Estimated by a model fitted to DFT

Compound	Functional	Remark	Work of separation [J/m²]
rhombohedral KDyS2 (10-14)/cubic magnesium stannide (110)	ML-r²SCAN+rVV10	-	0.7
gallium (010)/rock salt-structured potassium bromide (001) interface	ML-r²SCAN+rVV10	this method failed a lab check: a work of adhesion's change between two substrates	0.3
iridium (111)/B-terminated CuAl2-structured ditantalum boride (001) interface	ML-r²SCAN+rVV10	this method has passed no lab check, and failed one on pairs that react	5.2
yttrium (0001)/orthorhombic perovskite-structured strontium hafnate (001) interface	ML-r²SCAN+rVV10	this method failed a lab check: a work of adhesion's change between two substrates	1.8
Im-3m W(111) on P63/mmc Be(0001)	ML-r²SCAN+rVV10	-	4.2
tetragonal molybdenum disilicide (110)/orthorhombic molybdenum diphosphide (111)	ML-r²SCAN+rVV10	-	2.9
lead (111)/rutile-structured iridium oxide (100) interface	ML-r²SCAN+rVV10	this method has passed no lab check, and failed one on pairs that react	1.8
cubic TmMg (110)/tetragonal tin monoxide (001)	ML-r²SCAN+rVV10	this method failed a lab check: work of separation	1.3